fwiw the ML-estimated band gap E_g of Ca0.4Sr1.6PbO4 (Pbam) is 2.90 electron-volts
Likewise, K3Al2P3 possesses an ML-estimated band gap of 2.31 electron volts.
A: InTe3P has an ML-estimated band gap of 0.68 electron-volts.
The ML-estimated band gap of In1.2Co3Ge0.8S2 is generally given as 0.43 eV.